Estimates for ideal, clean interfaces

CuAl2-structured Ta2Si(112)/Tl(0001) interface by ML-r2SCAN+rVV10 (remark: this method has passed no lab check, and failed one on pairs that react) => work of separation 1.76 J/m²
Pd(111) grown on Te2SO7(110) by ML-r2SCAN+rVV10 (remark: this method failed a lab check: work of separation) => work of separation 0.96 J/m²
Cr3C(001) grown on Ru(10-10) by ML-r2SCAN+rVV10 => work of separation 6.06 J/m²
Sc(0001) on TaSi2(0001) (C40 structure) by ML-r2SCAN+rVV10 (remark: this method has passed no lab check, and failed one on pairs that react) => work of separation 3.98 J/m²
cubic La(111) grown on Ta2Se(001) by ML-r2SCAN+rVV10 => work of separation 1.58 J/m²
Nb3Si2(110) grown on MgI2(0001) by ML-r2SCAN+rVV10 (remark: this method failed a lab check: work of separation) => work of separation 0.46 J/m²
ScB2(11-20) grown on Li2Se(111) by ML-r2SCAN+rVV10 (remark: this method failed a lab check: work of separation) => work of separation 1.03 J/m²
Co2MnGe(110) grown on AlB2-type YSi2(10-10) by ML-r2SCAN+rVV10 => work of separation 3.07 J/m²
Hf(10-10) grown on Lu(0001) by ML-r2SCAN+rVV10 => work of separation 3.33 J/m²
Ta2AlC(0001) grown on Nb2AlC(0001) by ML-r2SCAN+rVV10 => work of separation 6.43 J/m²
Fm-3m Ag(111) on Pm-3m NdB6(111) by ML-r2SCAN+rVV10 => work of separation 1.55 J/m²
SnF4(001) grown on RbF(100) by ML-r2SCAN+rVV10 => work of separation 0.2 J/m²
Mo2N(101) grown on PtGe2(110) by ML-r2SCAN+rVV10 => work of separation 3.85 J/m²
Au(001) on BeO(11−20) (wurtzite structure) by ML-r2SCAN+rVV10 (remark: this method failed a lab check: a work of adhesion's change between two substrates) => work of separation 0.56 J/m²
TiO2(110) [P42/mnm] grown on NaScO2(0001) by ML-r2SCAN+rVV10 => work of separation 0.56 J/m²
Pd13Te3(100) grown on NiSb2(101) by ML-r2SCAN+rVV10 => work of separation 2.34 J/m²
I4/mcm W5Si3(100) on Pm-3m LaPb3(100) by ML-r2SCAN+rVV10 => work of separation 2.14 J/m²
Si-terminated A15-structured Mo3Si(110)/Ce(111) interface by ML-r2SCAN+rVV10 (remark: this method has passed no lab check, and failed one on pairs that react) => work of separation 3.26 J/m²
ζ-Fe2N-structured Mo2C(101)/Mg(0001) interface by ML-r2SCAN+rVV10 (remark: this method has passed no lab check, and failed one on pairs that react) => work of separation 2.63 J/m²
Ir(100) grown on TbHg(111) by ML-r2SCAN+rVV10 => work of separation 4.45 J/m²
AuI(001) grown on Ba2ZnAs2(010) by ML-r2SCAN+rVV10 => work of separation 0.41 J/m²
ZnSe(100) grown on MgS(100) by ML-r2SCAN+rVV10 => work of separation 0.4 J/m²
LaNi2(110) grown on β-W(100) by ML-r2SCAN+rVV10 => work of separation 3.91 J/m²
La(001) on KCl(110) (rock salt structure) by ML-r2SCAN+rVV10 (remark: this method failed a lab check: a work of adhesion's change between two substrates) => work of separation 0.59 J/m²